{"formula": "YPdZnSi2", "sg": "I-4m2", "xc": "ML-DFT-r2SCAN", "TD [K]": 428}
{"formula": "Sr2LuVO6", "sg": "P21/c", "xc": "ML-DFT-r2SCAN", "TD [K]": 495}
{"formula": "Ta2Al8Zn6Pt3", "sg": "R32", "xc": "ML-DFT-r2SCAN", "TD [K]": 376}
{"formula": "Y5Se4Ru", "sg": "I4/mmm", "xc": "ML-r²SCAN+rVV10", "TD [K]": 313}
{"formula": "Ba4In15Ga4Fe3", "sg": "P1", "xc": "ML-DFT-r2SCAN", "TD [K]": 201}
{"formula": "Ni2Zn2Ge", "sg": "P-3m1", "xc": "ML-DFT-r2SCAN", "TD [K]": 395}
{"formula": "Ca4Cu2Mg3", "sg": "Pmmn", "xc": "ML-DFT-r2SCAN", "TD [K]": 264}
{"formula": "BaCr2Pt3F14", "sg": "Cm", "xc": "ML-r²SCAN+U", "TD [K]": 256}
{"formula": "Mg4CoNi3", "sg": "Pmm2", "xc": "ML-DFT-r2SCAN", "TD [K]": 414}
{"formula": "LiSr6Mg23", "sg": "Fm-3m", "xc": "ML-DFT-r2SCAN", "TD [K]": 319}
{"formula": "HfTi3Si2", "sg": "P-3m1", "xc": "ML-DFT-r2SCAN", "TD [K]": 471}
{"formula": "TaV2C", "sg": "Cmcm", "xc": "ML-DFT-r2SCAN", "TD [K]": 579}
{"formula": "Y4In4Sn3Ir", "sg": "Cmcm", "xc": "ML-DFT-r2SCAN", "TD [K]": 268}
{"formula": "Y4Al33Ge11Au4", "sg": "C2/m", "xc": "ML-DFT-r2SCAN", "TD [K]": 375}
{"formula": "PdAgAu6", "sg": "Amm2", "xc": "ML-DFT-r2SCAN", "TD [K]": 160}
{"formula": "Sc2Fe3N", "sg": "I-4m2", "xc": "ML-DFT-r2SCAN", "TD [K]": 504}